Surrogate-model predictions

β-Si3N4 (P63/m), Be on Si's site next to interstitial Fe
functional: ML-HSE06
remark: shallow levels aren't counted
-1/-2 thermodynamic level (from VBM): 4.81 eV

zinc-blende SiGe, vacant Ge site immediately neighbouring the Fe_i defect, an ordered alloy
functional: ML-HSE06
remark: shallow levels aren't counted
transition level for 0/-1 relative to the VBM: 0.42 eV

HfZrO4 (Pc), interstitial Li directly beside W at a site normally held by Hf, an ordered alloy
functional: ML-predicted HSE06
remark: shallow levels aren't counted
ε(-3/-5) above the valence band maximum: 5.35 eV

rhombohedral LaAlO3 (R-3c), complex of indium substituting for aluminum and strontium replacing an aluminum atom
functional: estimated HSE06
remark: shallow levels aren't counted
ε(+3/+2) − E_V: 0.06 eV

HfO2 (Pca21), interstitial N directly beside Be at an interstitial site
functional: estimated HSE06
remark: shallow levels aren't counted
-1/-3 thermodynamic level (from VBM): 5.61 eV

cubic Y2O3 (Ia-3), nearest-neighbour configuration of interstitial F and C occupying one Y site
functional: ML-HSE06
remark: shallow levels aren't counted
transition level above valence band (0/-2): 4.36 eV

cubic BAs (F-43m), C on As's site next to Nb on B's site
functional: surrogate HSE06
remark: shallow levels aren't counted
(0/-1) level measured from the valence band maximum: 1.57 eV

bulk 2H-MoS2, Y at a site normally held by Mo and a single Al atom replacing Mo on neighbouring sites
functional: ML-predicted HSE06
remark: shallow levels aren't counted
thermodynamic -2/-3 level above the valence band: 0.94 eV

bixbyite In2O3, V_O-Ni_i complex
functional: ML-estimated HSE06
remark: shallow levels aren't counted
transition level above valence band (+4/+2): 1.3 eV

wurtzite BeO, V_Be-Fe_i pair
functional: ML-HSE06
remark: shallow levels aren't counted
transition level above valence band (+2/+1): 1.71 eV

θ-Al2O3, F-on-O substitution with Zn occupying one Al site as its nearest neighbour
functional: ML-estimated HSE06
remark: shallow levels aren't counted
ε(+1/0) − E_V: 0.34 eV

wurtzite ZnO, In_Zn-Fe_i pair
functional: estimated HSE06
remark: shallow levels aren't counted
E(+2/+1) − E_VBM: 1.91 eV

zinc-blende GaAs (F-43m), Mg_Ga-Mn_i pair
functional: ML-estimated HSE06
remark: shallow levels aren't counted
E(+1/0) − E_VBM: 0.69 eV

wurtzite AlN (P63mc), C_N-Sb_Al pair
functional: ML-estimated HSE06
remark: shallow levels aren't counted
location of ε(+2/+1) above the valence band edge: 0.18 eV

tetragonal SrTiO3, Y on Sr's site next to interstitial Fe
functional: ML-estimated HSE06
remark: shallow levels aren't counted
location of ε(+4/+3) above the valence band edge: 1.08 eV

4H-SiC, complex of substitutional Ga on the C site and substitutional Sc on the Si site at nearest-neighbour separation
functional: surrogate HSE06
remark: shallow levels aren't counted
transition level for 0/-1 relative to the VBM: 1.42 eV

sinoite (Si2N2O), nearest-neighbour configuration of Ba on the Si sublattice and the Cr interstitial
functional: surrogate HSE06
remark: shallow levels aren't counted
thermodynamic +1/0 level above the valence band: 1.68 eV

cuprite Cu2O, substitutional sodium on the copper sublattice paired with zirconium at a copper site
functional: ML-HSE06
remark: shallow levels aren't counted
0/-1 ionization level above the VBM: 1.99 eV

germanium, complex of F at a site normally held by Ge and the O_i defect at nearest-neighbour separation
functional: ML-estimated HSE06
remark: shallow levels aren't counted
ε(0/-1) referenced to the valence band edge: 0.56 eV

rutile SnO2, Al-on-Sn substitution next to substitutional Mg on the Sn site
functional: ML-HSE06
remark: shallow levels aren't counted
transition level above valence band (-2/-3): 2.05 eV

zinc-blende ZnSe (F-43m), complex of the N interstitial and Cu at a site normally held by Zn at nearest-neighbour separation
functional: ML-predicted HSE06
remark: shallow levels aren't counted
0/-1 charge-state transition energy above the VBM: 1.05 eV

diamond (C), single Se atom replacing C directly beside interstitial H
functional: ML-predicted HSE06
remark: shallow levels aren't counted
transition level above valence band (+1/0): 4.23 eV

c-BN, one Mo atom in place of a host B atom adjacent to substitutional Zn on the B site
functional: ML-HSE06
remark: shallow levels aren't counted
(+2/+1) level measured from the valence band maximum: 1.69 eV

monoclinic ZrO2, Si_Zr-W_Zr complex
functional: ML-estimated HSE06
remark: shallow levels aren't counted
transition level above valence band (+3/+2): 0.34 eV

zinc-blende InP, Si at a site normally held by In next to the F-on-P substitution
functional: ML-HSE06
remark: shallow levels aren't counted
transition level above valence band (+3/+1): 0.56 eV

quartz (SiO2) (P3221), complex of Ga replacing a Si atom and an extra, interstitial Fe atom
functional: surrogate HSE06
remark: shallow levels aren't counted
ε(0/-1) − E_V: 5.57 eV

hafnon, HfSiO4, Br_O-Y_Hf complex
functional: estimated HSE06
remark: shallow levels aren't counted
E(+1/0) − E_VBM: 0.77 eV

hexagonal La2O3, Sc substituting for La and a single Sb atom replacing La side by side
functional: estimated HSE06
remark: shallow levels aren't counted
location of ε(+2/0) above the valence band edge: 2.97 eV

MgO (Fm-3m), Zr-on-Mg substitution adjacent to one Te atom in place of a host O atom
functional: ML-HSE06
remark: shallow levels aren't counted
transition level above valence band (+2/+1): 4.71 eV

bixbyite Sc2O3, Y at a site normally held by Sc and Ga on the Sc sublattice side by side
functional: surrogate HSE06
remark: shallow levels aren't counted
transition level above valence band (0/-2): 5.28 eV

wurtzite GaN (P63mc), nearest-neighbor pair of a Li_i interstitial and Br substituting for N
functional: surrogate HSE06
remark: shallow levels aren't counted
ε(+3/+1) above the valence band maximum: 2.42 eV

anatase TiO2, complex of an As_Ti substitution and a vacancy on the oxygen site
functional: surrogate HSE06
remark: shallow levels aren't counted
+3/+1 thermodynamic level (from VBM): 3.01 eV